Machine-learning estimates, not calculations

At the surrogate r2SCAN+rVV10 level, Pnma SrIn2O4(100) on R-3m RbLuO2(0001) shows a work of separation per unit area of 1.19 J/m^2.
According to surrogate r2SCAN+rVV10, Al(001) on N-ended Ta2N(0001) (ε-Fe2N structure) (remark: this method has passed no lab check, and failed one on pairs that react) has an interface separation energy of 2.28 J/m^2.
According to surrogate r2SCAN+rVV10, the FeAl3Si2(001) (Pbcn)/ZrTe(10-10) (P-6m2) interface has a work of separation per unit area of 1.09 J/m^2.
According to surrogate r2SCAN+rVV10, I4/mmm BaO2(001) on P4/nmm SnO(001) has a work of separation per unit area of 0.37 J/m^2.
According to surrogate r2SCAN+rVV10, the HgIn(11-20) (R-3m)/CuS2(110) (Pa-3) interface has a work of separation per unit area of 1.04 J/m^2.
At the surrogate r2SCAN+rVV10 level, the TaNi2(112) (I4/mmm)/WC(10-10) (P-6m2) interface shows a work of separation per unit area of 5.17 J/m^2.
According to surrogate r2SCAN+rVV10, a Be(0001) coating on HfC(110) (remark: this method has passed no lab check, and failed one on pairs that react) has an interface separation energy of 3.92 J/m^2.
At the surrogate r2SCAN+rVV10 level, NiAl(110) on W2C(111) (ζ-Fe2N structure) (remark: this method has passed no lab check, and failed one on pairs that react) shows an interface separation energy of 3.09 J/m^2.
According to surrogate r2SCAN+rVV10, a Ti(0001) coating on 4H-type SiC(10−10) (remark: this method failed its lab check) has an interface separation energy of 4.33 J/m^2.
At the surrogate r2SCAN+rVV10 level, the Co2MnGa(110) (Fm-3m)/Sn(110) (I41/amd) interface shows a work of separation per unit area of 2.31 J/m^2.
At the surrogate r2SCAN+rVV10 level, the ThGe(100) (Fm-3m)/YAg(110) (Pm-3m) interface shows a work of separation per unit area of 1.85 J/m^2.
At the surrogate r2SCAN+rVV10 level, the SiO2(101) (P41212)/AlF3(10-11) (R-3c) interface shows a work of separation per unit area of 2.34 J/m^2.